Surrogate-model predictions

Formula, Symmetry, Case, Functional, Remark, Result
baddeleyite-type hafnium oxide, -, tantalum–lithium complex (Ta_Hf–Li_i), estimated HSE06 hybrid DFT, -, "binding energy Eb (Fermi level in the middle of the gap, positive means attraction) -0.13 eV"
ZrO2, P42/nmc, "As migration by the interstitial mechanism, tetragonal, charge +5", ML-estimated r2SCAN meta-GGA, -, migration barrier 2.67 eV
4H-silicon carbide, P63mc, aluminum–zinc complex (Al_Si–Zn_C), estimated HSE06 hybrid DFT, shallow levels aren't counted, (−2/−3) defect level below the bottom of the conduction band 0.31 eV
corundum (alumina), -, fluorine–tin complex (F_O–Sn_Al), surrogate HSE06 hybrid DFT, -, "binding energy Eb (F_O• + Sn_Al′ → (F_O-Sn_Al)×, positive means attraction) 1.39 eV"
GaAs (gallium arsenide), -, phosphorus–antimony complex (P_Ga–Sb_Ga), estimated HSE06 hybrid DFT, shallow levels aren't counted, (+2/+1) defect level above the top of the valence band 1.26 eV
wurtzite AlN, P63mc, Mn on Al's site next to S on N's site, ML-HSE06 hybrid DFT, shallow levels aren't counted, (+1/0) defect level above the top of the valence band 1.79 eV